The following values are all machine-learning estimates of the named functional's results, rather than calculations or measurements. Some random noise has been added.

Note that the ML-HSE06 pair binding strength (energy by which the neutral pair lies below its separate neutral constituents) for the Hf interstitial immediately neighbouring the C-on-Zr substitution in zircon, ZrSiO4 is 7.7 eV.
The ML-HSE06 result for the binding energy of one H atom in place of a host S atom next to an extra Ru atom between lattice sites in bulk 2H-WS2 (remark: all defects neutral) is 1.0 eV.
As for Bi substituting for As adjacent to the Na interstitial in zinc-blende AlAs, the neutral complex binding energy with ML-HSE06 comes out at about 0.2 eV.
For the neutral-pair binding energy for the Br_O substitutional defect directly beside O at an interstitial site in TiO2 (I41/amd), the ML-HSE06 value is 1.93 eV.
System: the Cr interstitial and the O vacancy on neighbouring sites in rutile TiO2; functional: ML-HSE06; neutral complex binding energy: about -0.11 eV.
At the ML-HSE06 level, the binding energy (cost of moving the two defects far apart, all species neutral) for a defect pair in monolayer WSe2 with a single Mn adatom next to an adsorbed vanadium atom is about 2.3 eV.
For reference, the ML-HSE06 binding energy (drop in energy from two distant neutral defects to one neutral pair) for interstitial Na and one Ti atom in place of a host Mo atom in adjacent positions in the MoS2 (P63/mmc) lattice is 1.3 eV.
We report the ML-HSE06 pair dissociation energy (energy needed to split the neutral pair into isolated neutral defects) for the F-on-Te substitution in the first coordination shell of Sb occupying one Te site in CdTe as 1.5 eV.
Using ML-HSE06, we find that the pairing energy (isolated neutral defects minus neutral pair, positive if bound) for a single S adatom paired with substitutional Zr on the Mo site at nearest-neighbour distance in monolayer MoSe2 is 1.08 eV.
The pair binding energy (neutral charge states, negative if unbound) obtained with ML-HSE06 for the first-neighbour pair formed by the Zn interstitial and an extra vanadium atom between lattice sites in ZnS is about 1.2 eV.
Density functional theory with ML-HSE06 puts the defect-pair binding energy (all species neutral, positive for attraction) for bixbyite Y2O3 with Fe at a site normally held by Y sitting right next to As at a site normally held by O at about 2.3 eV.
The ML-HSE06 pairwise binding energy for a complex of a single As atom replacing S and a single H interstitial at nearest-neighbour separation in MoS2 (P63/mmc) (remark: all defects neutral) is 1.77 eV.
As for a pair of adjacent defects in SnO comprising the O vacancy and Ge substituting for Sn, the neutral complex binding energy with ML-HSE06 comes out at 0.43 eV.
The pair dissociation energy (energy needed to split the neutral pair into isolated neutral defects) obtained with ML-HSE06 for Li on the W sublattice and one O atom in place of a host S atom in adjacent positions in the monolayer WS2 lattice is about 0.7 eV.
The value we adopt for the ML-HSE06 complex binding energy (sum of the two neutral formation energies minus that of the neutral pair) of H at an interstitial site immediately neighbouring the Cr_i defect in ZnSe (F-43m) is about 2.08 eV.
System: interstitial Au next to Sb at a site normally held by Ce in fluorite CeO2; functional: ML-HSE06; neutral complex binding energy: about 2.82 eV.
